Formula & Space group & Method & Remark & Result \\
\hline
CsKGeS2 & C2/m, no. 12 & ML-r2SCAN & - & electronic contribution to the dielectric constant from r2SCAN 3.9 \\
Fm-3m Ca(111) on Fd-3m CoCr2O4(110) & - & ML-r²SCAN+rVV10 with HSE06 band edges & this method failed a lab check & Schottky barrier to the conduction band 1.6 eV \\
Ge/Al0.8125Ga0.1875As0.625Sb0.375 heterojunction, coherently strained to (001)-oriented Al0.0625Ga0.9375As & - & ML-HSE06 with spin–orbit coupling & this method failed a lab check & hole barrier from the first layer into the second layer 0.5 eV \\
SrAuAl2 & Cmcm & ML-r2SCAN & - & modulus of rigidity (G) 37 GPa \\
Zn0.1875Mg0.8125S0.5625Se0.4375/CdxMg1−xS (x = 0.0625) heterojunction, coherently strained to (001)-oriented ZnSe & - & ML-HSE06 with spin–orbit coupling & this method failed a lab check & hole barrier from the first layer into the second layer 0.6 eV \\
VW7 & Im-3m & ML-r2SCAN & - & bulk modulus K 305 GPa \\
Fm-3m TiN(100) on Cm ScAl3N4(010) [wurtzite (11-20)] & - & ML-r²SCAN+rVV10 with HSE06 band edges & this method failed a lab check & Schottky barrier to the conduction band 2.0 eV \\
Sn31Si69 glass (at.%) & - & ML-r²SCAN+D3 & a learned potential made the glass & predicted E_gap (excl. tail states) 1.5 eV \\
Rb2PdPbBr3Cl3 & P2_1, no. 4 & ML-r²SCAN+rVV10 & - & effective hole mass 1.0 mₑ \\
K4Te3S8 & F-43m & ML-r²SCANh & - & high-frequency dielectric constant ε∞ 4.8 \\
As32Te41S27 glass (at.%) & - & ML-r²SCAN+D3 & a learned potential made the glass & predicted E_gap (excl. tail states) 1.2 eV \\
FrRbNaSb & Cm, no. 8 & ML-HSE06 & - & high-frequency dielectric constant ε∞ 6.4 \\
AcTh2O3 & P6_3/mmc, no. 194 & ML-r2SCAN & - & enthalpy of formation -2.8 eV per atom \\
Ca5Ge2N6 & P2_12_12_1, no. 19 & ML-G0W0 with spin-orbit coupling & - & predicted energy gap 3.6 eV \\
Zn4Bi12Te8Mo2Se9S10 & C2/m, no. 12 & ML-r²SCAN+rVV10 & - & predicted energy gap 0.2 eV \\
SrLaZnTaO6 & Pc, no. 7 & ML-HSE06 & - & predicted energy gap 5.6 eV \\